Estimates from a network trained on simulations.

Compound & Symmetry & Functional & Bulk resistivity × electron mean free path [×10⁻¹⁶ Ω m²] \\
\hline
Ba2Zn6SiTc3Sn3 & P4/nmm & ML-r²SCAN & 28.2 \\
LuAuIn & P-62m & ML-r²SCAN & 25.1 \\
La6Ga3Co2Au & Amm2 & ML-r²SCAN & 32.1 \\
SrGaAg & Pnma & ML-r²SCAN & 26.3 \\
SVP2 & R-3m & ML-r2SCAN+rVV10 & 25.1 \\
Ba3PtAu3 & C2/m & ML-r²SCAN & 31.9 \\
BiLaSb2 & C2/c & ML-r2SCAN+rVV10 & 54.8 \\
La3Bi2Pd2 & Cmmm & ML-r²SCAN & 31.5 \\
ScMg2Zn2Ga2 & R-3m & ML-r²SCAN & 18.7 \\
Cs2Zn5Si & Pbam & ML-r²SCAN & 38.1 \\
Sc4HfPt & P4/mmm & ML-r²SCAN & 16.3 \\
In2Rh3Si5 & Ibam & ML-r²SCAN & 26.3 \\
CeZnGa2Ni2 & Pm & ML-r²SCAN & 16.8 \\
Fe2N5Ge & Pbam & ML-r²SCAN & 68 \\
Zn4Ni10Os7Pd8Rh7 & Pmm2 & ML-r²SCAN & 14.4 \\
Mg3Pd2Ga4 & C2/m & ML-r²SCAN & 14.5 \\
Ta6W5Mo & Immm & ML-r²SCAN & 6.9 \\
La2FeNi3As4 & P-4m2 & ML-r²SCAN & 33.2 \\
TaMoIrPt & Pmmm & ML-r²SCAN & 9.4 \\
Co4H15In & Pc & ML-r²SCAN & 68 \\
CaGe2 & R-3m & ML-r²SCAN & 73 \\
La5Au2F2 & Cmce & ML-r2SCAN+rVV10 & 30.1 \\
Mg3Al3Ga2SiIr3 & P4mm & ML-r²SCAN & 17.5 \\
LaIrCo5 & P4/mmm & ML-r²SCAN & 15.8 \\